Note: every value here is a machine-learned estimate of the named method's result; none was calculated or measured. Some random noise has been added.

The ML-estimated r2SCAN value of the segregation energy (dopant energy at the best interface site minus that inside the semiconductor) for Cu at an interstitial site at the buried interface of amorphous Hf0.7Al0.3O1.59N0.18-covered SiGe(001) (remark: an idealized interface; a learned potential made the glass) is about -0.98 eV.
With the ML-estimated r2SCAN functional, the solute segregation energy (energy with the dopant at its preferred interface site less that with it in the semiconductor) for the Ni3Ge/Ge(110) heterointerface hosting interstitial Ta (remark: an idealized interface) works out to -3.1 eV.
What does ML-estimated r2SCAN give for the interface segregation energy (lowest-energy interface site minus semiconductor bulk site) of Sn on the Si sublattice at the interface of LaZn4 (relaxed from COD 2018489) on Si(001) (remark: an idealized interface)? -0.36 eV.
For the dopant segregation energy for an interface between ReSi and SiGe(001) containing the Ni_i defect (remark: an idealized interface), the ML-estimated r2SCAN value is -1.7 eV.
Checked the ML-estimated r2SCAN interfacial dopant segregation energy for Be occupying one Si site at an interface site in the CaGe/SiGe(001) stack (remark: an idealized interface) and got -0.6 eV.
For reference, the ML-estimated r2SCAN segregation energy (final minus initial energy as the dopant leaves the semiconductor interior for the best interface site) for Pt3In on Si(110) with a single Na interstitial at the interface (remark: an idealized interface) is about -1.8 eV.
Within ML-estimated r2SCAN, the segregation energy per dopant atom for an interstitial Mn atom at the interface of Si(111) with an overlayer of CuGa2 (remark: an idealized interface) comes to -1.8 eV.
Question: For one B atom in place of a host Si atom where Zr5Si3 meets Si(111) (remark: an idealized interface), what is the interface segregation energy (lowest-energy interface site minus semiconductor bulk site) in ML-estimated r2SCAN? Answer: -0.6 eV.
This section concerns substitutional Ga on the Si site at the plane of contact between amorphous Y0.8Sr0.2O1.4 and Si(001) (remark: an idealized interface; a learned potential made the glass), whose segregation energy (minimum dopant energy over interface sites minus its energy within the semiconductor) in ML-estimated r2SCAN is 0.25 eV.
With ML-estimated r2SCAN, the segregation energy (dopant energy at the best interface site minus that inside the semiconductor) for a single S interstitial at the interface between MoSi2 and Ge(110) (remark: an idealized interface) is about -2.0 eV.
ML-estimated r2SCAN puts the solute segregation energy (energy with the dopant at its preferred interface site less that with it in the semiconductor) for the Bi-on-Si substitution at the interface of SiGe(001) with an overlayer of YGe (CrB type) (remark: an idealized interface) at -1.41 eV.
What does ML-estimated r2SCAN give for the bulk-to-interface segregation energy of a substitutional In atom at the plane of contact between amorphous SiO2 and SiGe3(001) (remark: an idealized interface; a learned potential made the glass)? -0.9 eV.
The ML-estimated r2SCAN result for the best-site segregation energy of the B_Si substitutional defect sitting between the Sr film and the Si(111) surface (remark: an idealized interface) is about -0.6 eV.
For a substitutional Sb atom at the interface between Li (bcc) and Si(111) (remark: an idealized interface), we find the ML-estimated r2SCAN best-site segregation energy to be -2.1 eV.
